Task: estimate the ML-r2SCAN result for triclinic Cu1 Hf1 Mo1 O8 Te1 (P1̄).
Answer: modulus of elasticity in shear 38 GPa

Q: What does ML-r2SCAN+U and HSE06 give for triclinic Fe1 Nb1 O4 (P1̄)?
A: The ε_∞ is 5.1.

Task: estimate the ML-r2SCAN+rVV10 result for trigonal As2 Cs3 Ga6 In6 K3 Sb28(0001) (P3c1).
Answer: IP 2.7 eV

Q: What does ML-r2SCAN+rVV10 with HSE06 band edges give for the orthorhombic K₂S₃(110)/tetragonal AuI(001) interface?
A: The hole barrier from the film into the substrate is 0.3 eV.

Q: What does ML-r2SCAN with HSE06's shift give for Si₀.₈Mg₀.₂O₀.₇₂N₀.₇₂ glass (remark: a learned potential made the glass; this method failed a lab check)?
A: The estimated Tauc optical gap is 5.1 eV.

Q: What does ML-HSE06+SOC give for the In₀.₁₈₇₅Al₀.₃₁₂₅Ga₀.₅As–AlₓGa₁₋ₓAs (x = 0.4375) heterointerface, coherently strained to (001)-oriented GaAs (remark: this method failed a lab check)?
A: The hole barrier from the first layer into the second layer is 0.2 eV.

Q: What does ML-r2SCAN give for amorphous Co45P33B15Cr7 (remark: a learned potential made the glass)?
A: The formation energy is -0.2 eV per atom.

Task: estimate the ML-r2SCAN with HSE06 band edges result for Sr₅Ge₃ on a ZnS(001) substrate (remark: this method failed a lab check).
Answer: electron Schottky barrier 0.9 eV

Q: What does ML-HSE06 give for triclinic Ca6 Cl2 H1 P3 (P1)?
A: The estimated band gap is 2.4 eV.

Task: estimate the ML-HSE06+SOC result for the InₓGa₁₋ₓAs (x = 0.8125)–Hg₀.₅Mg₀.₅S₀.₆₂₅Te₀.₃₇₅ heterointerface, coherently strained to (110)-oriented Ge (remark: this method failed a lab check).
Answer: hole barrier from the first layer into the second layer 0.5 eV

Task: estimate the ML-r2SCAN+rVV10 result for amorphous La74Cr20Al6 oxide (remark: a learned potential made the glass).
Answer: formation energy -3.4 eV per atom

Task: estimate the ML-r2SCANh result for cubic Cr1 F2 Mg1 O4 Zn1 (P2₁3).
Answer: static ε_r 7

Task: estimate the ML-r2SCAN+rVV10 with HSE06 band edges result for rhombohedral Ti₈C₅(011̄2) on a hexagonal AcBr₃(101̄0) substrate (remark: this method failed a lab check).
Answer: electron Schottky barrier 0.9 eV

Q: What does ML-r2SCAN on a learned potential's paths give for hafnium vacancy hopping in rhombohedral Ca5 Hf8 (R3̄m) (path: the easiest)?
A: The migration barrier is 1.1 eV.

Task: estimate the ML-r2SCAN result for a CoMn/a-HfO₂ stack (remark: a learned potential made the glass).
Answer: W_sep (unrelaxed) 2.4 J m-2

Task: estimate the ML-r2SCAN+rVV10 result for cubic ZnSe(110)/tetragonal NbPd₃(112) (remark: this method failed a lab check).
Answer: ideal work of separation 1.8 J m-2

Q: What does ML-r2SCAN give for UAuAs2 (P4/nmm)?
A: The plasma frequency is 3.8 eV.

Task: estimate the ML-r2SCAN+rVV10 with HSE06 band edges result for cubic NbN(100) on a hexagonal MoTe₂(0001) substrate (remark: this method failed a lab check).
Answer: electron Schottky barrier 0.2 eV

Q: What does ML-r2SCAN+rVV10 give for single-layer ZrNCl in contact with RhTe₂?
A: The W_ad (unrelaxed) is 0.2 J m-2.

Q: What does ML-r2SCAN+rVV10 give for hexagonal Li1 Mg1 Te3 Y1(101̄0) (P6₃22)?
A: The IP is 5.2 eV.

Task: estimate the ML-r2SCAN+rVV10 with HSE06 band edges result for CuZn(110) on top of PbWO₄(101).
Answer: electron Schottky barrier 2.0 eV

Task: estimate the ML-r2SCAN+rVV10 result for Al₃Sc(111) on top of LiTaO₃(112̄0) (remark: this method failed a lab check).
Answer: ideal work of separation 1.5 J m-2

Q: What does ML-r2SCAN+rVV10 give for I-42d ZnGeP2(110) on F-43m AlP(110) (remark: this method failed a lab check)?
A: The ideal work of separation is 2.2 J m-2.

Task: estimate the ML-r2SCAN+rVV10 result for orthorhombic MoO₃(100)/cubic Cu₂O(111) (remark: this method failed a lab check).
Answer: ideal work of separation 0.8 J m-2

Q: What does ML-r2SCAN give for triclinic Co2 O8 Pd1 S2(001) (P1̄) (from the bulk band edges)?
A: The IP is 6.7 eV.

Task: estimate the ML-r2SCAN result for the (210) surface of GdBO3 (Pnma).
Answer: surface energy 0.9 J m-2

Task: estimate the ML-r2SCAN+rVV10 with HSE06 band edges result for R-3m KLuS2(0001) on I41/amd HfSiO4(101).
Answer: hole barrier from the film into the substrate 2.7 eV

Q: What does ML-r2SCAN+U give for NaInGe₂O₆ pyroxene (300 K)?
A: The lattice thermal conductivity without isotope scattering is 3.0 W/(m·K).

Task: estimate the ML-PBEsol result for CsAu5 (P6/mmm).
Answer: modulus of elasticity in shear 25 GPa

Task: estimate the ML-r2SCAN result for triclinic Cd1 In1 Mn1 O14 Ta3 Tl2 (P1̄).
Answer: ε_∞ (r2SCAN) 5.5

Q: What does ML-HSE06 with spin-orbit coupling where it matters, averaged at 300 K, over all directions give for cubic ordered Hg₀.₂₅Zn₀.₇₅Te (P4̄3m)?
A: The avg. m_h* at the HSE06 level is 0.4 m0.

Task: estimate the ML-r2SCAN+rVV10 with HSE06 band edges result for Ir(111) on top of BaO-terminated BaZrO₃(001).
Answer: electron Schottky barrier 2.5 eV